PtGeO4 (C2/m), at 300 kelvin | ML-r2SCAN+rVV10 | anharmonic phonon line width in % of frequency (heat-capacity-weighted average) 0.70
W3Ca2O8 (P63mc), at 300 kelvin | ML-r2SCAN+U | anharmonic phonon line width in % of frequency (heat-capacity-weighted average) 1.38
ZnPuPO (R-3m), at 300 kelvin | ML-DFT (r2SCAN) | anharmonic phonon line width in % of frequency (heat-capacity-weighted average) 1.72
Cd3MgTe4 (I-42m), at 300 kelvin | ML-DFT (r2SCAN) | anharmonic phonon line width in % of frequency (heat-capacity-weighted average) 1.99
Nb2Pb2O7 (P21), at 300 kelvin | ML-DFT (r2SCAN) | anharmonic phonon line width in % of frequency (heat-capacity-weighted average) 5.70
V3GaCa2O8 (R-3), at 300 kelvin | ML-r2SCAN+U | anharmonic phonon line width in % of frequency (heat-capacity-weighted average) 1.76
MoZrInO6 (Pna21), at 300 kelvin | ML-r2SCAN+U | anharmonic phonon line width in % of frequency (heat-capacity-weighted average) 2.27
Be2Ge2As3P (C2), at 300 kelvin | ML-DFT (r2SCAN) | anharmonic phonon line width in % of frequency (heat-capacity-weighted average) 0.29
Zn3MgSe4 (P-43m), at 300 kelvin | ML-DFT (r2SCAN) | anharmonic phonon line width in % of frequency (heat-capacity-weighted average) 0.97
ThCl2 (R3m), at 300 kelvin | ML-r2SCAN+rVV10 | anharmonic phonon line width in % of frequency (heat-capacity-weighted average) 0.75
WGaFeO6 (P42nm), at 300 kelvin | ML-r2SCAN+U | anharmonic phonon line width in % of frequency (heat-capacity-weighted average) 2.49
Mg4P6N12Se (I-43m), at 300 K | ML-DFT (r2SCAN) | anharmonic phonon line width in % of frequency (heat-capacity-weighted average) 0.55